Formula	Symmetry	Theory	Cohesive energy (E_coh) [eV atom⁻¹]
Sm2FAg	P21/m	ML-r2SCAN	4.62
rubidium hydride	F-43m, No. 216	ML-r²SCAN+rVV10	1.90
InLaPd2	Pmn21, No. 31	ML-r2SCAN	4.46
CCuZn2	I4/mmm, No. 139	ML-r2SCAN	3.38
monocalcium dialuminate	Pmn21, No. 31	ML-r2SCAN	6.25
BaTl2HfF8	P2/m, No. 10	ML-r2SCAN	4.96
Ba11Au4Mg9	Cmmm, No. 65	ML-r2SCAN	2.40
CsZr2N3	I4/mmm, No. 139	ML-r2SCAN	5.85
Sr4RhAg3	Pmm2, No. 25	ML-r2SCAN	2.89
Ba3O2F	Immm, No. 71	ML-r2SCAN	4.95
WGaB4	Immm	ML-r2SCAN	5.99
LaPd2Si2	C2/c	ML-r2SCAN	5.23
Mn2Y2S5	I-4, No. 82	ML-r²SCAN+rVV10	5.18
CoZrO3	P21/c, No. 14	ML-r2SCAN	6.40
Fe2BSb	P6/mmm, No. 191	ML-r2SCAN	4.36
BaIn2Sb	P4mm, No. 99	ML-r²SCAN+rVV10	3.23